ML estimates for known or invented materials:

At the ML-r²SCAN+rVV10 level, tetragonal Cl8HfTh (I-4m2) shows a ΔHf of -2.32 eV per atom.

At the ML-r²SCAN+rVV10 with HSE06 band edges level, a Pm-3m NbRh3 (100)/I4/mmm Sr4As2O (001) Schottky contact (remark: this method failed a lab check) shows an n-type Schottky barrier height of 0.11 eV.

At the ML-r²SCAN+rVV10 level, the (10-1) surface of CsMgScSe3 (P21/m) (from the bulk band edges) shows an ionization energy of 4.21 eV.

At the ML-hybrid DFT (HSE06) level, trigonal CrIn14O9Y35 (P-3m1) shows a predicted energy gap of 0.00 eV.

According to ML-DFT (r2SCAN), PbO–TiO2–Bi2O3 glass (52 mol% PbO, 35 mol% TiO2, 13 mol% Bi2O3) (remark: a learned potential made the glass) has a static relative permittivity of 23.8.

According to ML-r²SCAN+U, hexagonal Mg2Mo3O8 (P6_3mc) has an εs of 12.1.

At the ML-DFT (r2SCAN) level, CdB2O4 (P63) (remark: without LO-TO splitting) shows a highest optical phonon frequency at Γ of 1151 cm^-1.

According to ML-DFT (r2SCAN), the (010) surface of Sr2Sb2Te5 (P212121) has an ionization energy of 5.03 eV.

At the ML-DFT (r2SCAN) level, triclinic Cr2MgO8Sr (P-1) shows a predicted energy gap of 2.77 eV.

According to ML-HSE06 on a learned potential's paths, Be migration by the vacancy mechanism in Be9Mo3As4N8 (I-4m2) (charge: 2, path: the easiest) has a diffusion energy barrier of 1.57 eV.

According to ML-r²SCAN+rVV10 with HSE06 band edges, Ir (001) in contact with La2SiO5 (100) (X1 oxyorthosilicate type) has an n-type Schottky barrier height of 3.29 eV.

According to ML-r²SCAN+rVV10, tetragonal BiO3Ra (I4/m) has a modulus of elasticity in shear of 54 GPa.